- SrY₂O₄ (Fd3̄m), substitutional vanadium on the Y site: ML-HSE (remark: further charges may be stable) (1+/0) defect level above the top of the valence band 2.7 eV
- Mg₂HfSe₄ (Imma), H in an interstitial position (Hᵢ): ML-HSE (remark: further charges may be stable) (1+/0) defect level above the top of the valence band 1.5 eV